Rough figures, taken from calculations and perturbed at random

wurtzite GaN (No. 186), zinc–lithium defect pair (Zn_Ga–Li_Ga) by approximate HSE06 hybrid DFT (remark: the host may rearrange around Li_Ga–Zn_Ga(0)) => binding energy (positive if they attract) (Li_Ga(0) + Zn_Ga(0) → Li_Ga–Zn_Ga(0)) 0.7 eV